Q: What does ML-r2SCAN+U give for triclinic Mo2SnO6 (P1, triclinic)?
A: The effective mass (holes) is 2.68 mₑ.

Task: estimate the ML-r2SCAN+rVV10 result for monoclinic C10H18N2ZnO8 (P21/c, monoclinic).
Answer: effective mass (holes) 6.4 mₑ

Task: estimate the ML-r2SCAN+rVV10 result for monoclinic KAuGeS3 (C2/m, monoclinic).
Answer: effective mass (holes) 0.91 mₑ

Task: estimate the ML-r2SCAN+rVV10 result for monoclinic C12H10Br2 (C2/c, monoclinic).
Answer: effective mass (holes) 4.4 mₑ

Task: estimate the ML-r2SCAN+rVV10 result for C13H14Cl2Sb2Zn (P21/m).
Answer: effective mass (holes) 3.00 mₑ

Task: estimate the ML-r2SCAN+rVV10 result for orthorhombic FrLa2AgS4 (Cmcm, orthorhombic).
Answer: effective mass (holes) 1.52 mₑ

Q: What does ML-DFT (r2SCAN) give for trigonal CsYHf2O6 (P-31m, trigonal)?
A: The effective mass (holes) is 2.66 mₑ.

Task: estimate the ML-r2SCAN+rVV10 result for trigonal Cs3In2H2Cl3 (P-3m1, trigonal).
Answer: effective mass (holes) 2.07 mₑ

Task: estimate the ML-r2SCAN+rVV10 result for trigonal RbMgInBr6 (P-31c, trigonal).
Answer: effective mass (holes) 8.5 mₑ

Task: estimate the ML-r2SCAN+U result for monoclinic U2Al2V2RhO15 (Cc, monoclinic).
Answer: effective mass (holes) 8.9 mₑ

Task: estimate the ML-DFT (r2SCAN) result for cubic Zr3WN6 (Ia-3, cubic).
Answer: effective mass (holes) 0.90 mₑ

Task: estimate the ML-DFT (r2SCAN) result for monoclinic ScMo2O7F (P2/c, monoclinic).
Answer: effective mass (holes) 3.21 mₑ

Task: estimate the ML-DFT (r2SCAN) result for tetragonal PdSiB2O6 (I-42d, tetragonal).
Answer: effective mass (holes) 6.9 mₑ

Q: What does ML-DFT (r2SCAN) give for triclinic Ta3AsO10 (P1, triclinic)?
A: The effective mass (holes) is 4.3 mₑ.

Task: estimate the ML-r2SCAN+U result for monoclinic CaNiF4 (C2/c, monoclinic).
Answer: effective mass (holes) 14.0 mₑ

Task: estimate the ML-r2SCAN+rVV10 result for monoclinic Rb2AgHCl6 (P21/c, monoclinic).
Answer: effective mass (holes) 2.84 mₑ

Task: estimate the ML-DFT (r2SCAN) result for trigonal RbY(SO4)2 (P-3, trigonal).
Answer: effective mass (holes) 9.6 mₑ

Task: estimate the ML-r2SCAN+U result for triclinic Mn3NiPd2F18 (P-1, triclinic).
Answer: effective mass (holes) 3.5 mₑ

Task: estimate the ML-r2SCAN+rVV10 result for triclinic Au3Sb2F18 (P1, triclinic).
Answer: effective mass (holes) 25.1 mₑ

Q: What does ML-DFT (r2SCAN) give for monoclinic K2AsO4 (P21/c, monoclinic)?
A: The effective mass (holes) is 18.6 mₑ.

Task: estimate the ML-DFT (r2SCAN) result for hexagonal K3Nb3O6(BO3)2 (P-62m, hexagonal).
Answer: effective mass (holes) 5.7 mₑ

Q: What does ML-r2SCAN+rVV10, averaged at 300 K give for CaSO4·2H2O (C2/c)?
A: The mean hole effective mass m_h* is 12.1 mₑ.

Q: What does ML-r2SCAN+rVV10 give for triclinic C24H20N2O6 (P-1, triclinic)?
A: The effective mass (holes) is 8.4 mₑ.

Q: What does ML-DFT (r2SCAN) give for orthorhombic K3VAg6P2O12 (Pnma, orthorhombic)?
A: The effective mass (holes) is 2.42 mₑ.

Q: What does an ML model of a calculation of effective masses (r2SCAN on HSE06's structure, without spin-orbit coupling) give for triclinic K16Ge7HfO24 (P1, triclinic)?
A: The mean hole effective mass m_h* is 27.8 mₑ.

Q: What does ML-DFT (r2SCAN) give for monoclinic AlGa2As9O27 (Cc, monoclinic)?
A: The effective mass (holes) is 10.4 mₑ.

Q: What does ML-DFT (r2SCAN) give for monoclinic Ca2Pb3(AsO4)3 (C2/c, monoclinic)?
A: The effective mass (holes) is 7.0 mₑ.

Q: What does ML-DFT (r2SCAN) give for orthorhombic La3AcO4Cl4 (Pmm2, orthorhombic)?
A: The effective mass (holes) is 2.66 mₑ.

Q: What does ML-r2SCAN+U give for monoclinic Sr7MgMn5Ti3O24 (C2/m, monoclinic)?
A: The effective mass (holes) is 2.09 mₑ.

Task: estimate the ML-DFT (r2SCAN) result for orthorhombic K2La2Cd2Cu2Te7 (Pnma, orthorhombic).
Answer: effective mass (holes) 0.85 mₑ

Task: estimate the ML-DFT (r2SCAN) result for tetragonal Cs2ZnCl4 (I4/mmm, tetragonal).
Answer: effective mass (holes) 2.07 mₑ

Q: What does ML-r2SCAN+rVV10 give for rhombohedral K3Bi3TiS8 (R-3m, rhombohedral)?
A: The effective mass (holes) is 0.73 mₑ.